Read every value below as a machine-learned estimate of what the stated method would give, not as a calculation or measurement. Some random noise has been added.

For a single Co interstitial held at the vacancy-centred Be3V cluster in diamond cubic Si (Fd-3m), the trapping energy (energy released when the neutral cluster binds one more neutral interstitial) expected from ML-HSE is 1.7 eV.
Next is Be replacing Si adjacent to a Si-site vacancy in zinc-blende Si0.5Ge0.5 (compositionally ordered alloy), where ML-HSE puts the binding energy (positive if they attract) (between neutral defects) at 0.9 eV.
For the complex formed when an extra Al atom between lattice sites joins the dopant-decorated vacancy SeV in elemental silicon (remark: all defects neutral), the binding energy of the added interstitial at the ML-HSE level of theory is 5.1 eV.
As for an interface holding 7.3e14 atoms/cm² of N between Ag(001) and rock salt-structured TaN(110) (remark: this method has passed no lab check, and failed one on pairs that react), the work of separation (relaxed, with the impurity staying on whichever surface gives the lower energy) with ML-r²SCAN+rVV10 comes out at 1.4 J/m2.
For the binding energy (positive if they attract) (between neutral defects) of an interstitial N atom paired with a N atom occupying a P lattice site in 3C-gallium phosphide, ML-HSE yields 1.12 eV.
ML-HSE | the complex formed by Ta at an interstitial site and C at an interstitial site in diamond-cubic germanium | binding energy of the complex (isolated defects minus complex) for neutral pair from neutral constituents | 2.15 eV
For La(111) bonded to Hf-terminated HfB2(0001) with C impurities at 1.3e15 cm⁻² in between (remark: this method has passed no lab check, and failed one on pairs that react), the relaxed separation work at the ML-r²SCAN+rVV10 level of theory is about 3.6 J/m2.
In the ML-r²SCAN+rVV10 description of the Sb(0001)/La2SiO5(100) junction incorporating C at 1/3 monolayer coverage (remark: this method failed a lab check: a work of adhesion's change between two substrates), the interfacial work of separation (both surfaces relaxed, impurity retained by the one that binds it more strongly) is about 0.67 J/m2.
The ML-r²SCAN result for the interface segregation energy of the Mo interstitial where ZrGe meets Ge(100) (remark: an idealized interface) is about -3.38 eV.
